Rough figures, taken from calculations and perturbed at random

Crystal, Space group, Case, Theory, Binding energy (positive if they attract) (between neutral defects) [eV]
monoclinic zirconia, "P21/c, no. 14", Al_Zr-Hf_Zr complex, approximate HSE, 0.74